Estimates, from a fitted model

For each compound: ML-estimated fundamental gap [electron-volts]; ML-estimated modulus of elasticity [GPa]; ML-estimated thermal conductivity [W/m·K]; ML-estimated formation enthalpy [eV/atom]
SiSnP4Cd2, 1.85 90 5.01 -0.24
chromium vanadium chloride (Cr0.7V0.3Cl2), 2.77 29 1.57 -1.43
Zr2La2O9Br, 4.24 140 1.89 -3.14
LaScTe0.95S0.05O6, 4.42 150 3.82 -2.82
yttrium cobalt zinc oxide (YCoZnO4) (R-3m, #166), 2.32 180 5.4 -2.42
copper silver selenide (Cu1.9Ag0.1Se) (F-43m, #216), 1.25 44 0.75 -0.20
CsLu3(ClO2)2, 5.71 80 2.66 -3.35
Ag1.92Cu0.08SO4, 3.58 30 0.84 -1.05
LaFeGeO5, 2.57 140 3.73 -2.52
cesium lanthanum scandium telluride (Cs6LaScTe6), 2.51 18 0.443 -1.42
Be(BiTe2)2, 0.36 43 0.98 -0.26
tantalum palladium oxide (Ta2PdO6), 2.14 210 7.0 -2.54
BaYSe3, 1.81 59 1.10 -2.09
sodium silver bismuth fluoride (Na0.9Ag0.1BiF6), 2.80 18 1.29 -2.19
magnesium copper tin selenide (MgCu2SnSe4), 1.18 56 2.66 -0.62
Rb2Sn0.7Ge0.3H6O6, 4.96 41 1.08 -1.46
Mg2Ge0.15Sn0.85, 0.36 76 3.89 -0.27
Se0.98O0.02, 1.92 24 1.17 0.02
CuCS0.8O0.2NI0.04, 3.69 32 1.69 0.08
HoZnMo2O8, 3.57 90 2.52 -2.44
bismuth lanthanum titanium oxide (Bi3.3La0.7Ti3O12), 3.58 140 1.07 -2.49
Mg7Si3I2O18, 5.13 130 2.24 -2.62
AlC2O6SeF3, 5.94 52 2.33 -1.94
CsAlSSe, 3.92 21 1.03 -1.50